Q: What does ML-r2SCAN+rVV10 give for AlN(10-10) on an InPO4(011) substrate (remark: this method failed a lab check)?
A: The separation work is 1.89 J m-2.

Task: estimate the ML-r2SCAN+rVV10 result for Na(111) on an Ag2SO4(001) substrate (remark: this method failed a lab check).
Answer: separation work 1.44 J m-2

Task: estimate the ML-r2SCAN+rVV10 result for P-4m2 Ga2AsP(001) [zincblende (100)] on P42/mnm CoF2(100) (remark: this method failed a lab check).
Answer: separation work 0.67 J m-2

Task: estimate the ML-r2SCAN+rVV10 result for Y2C(0001) on a Te(10-10) substrate (remark: this method failed a lab check).
Answer: separation work 2.82 J m-2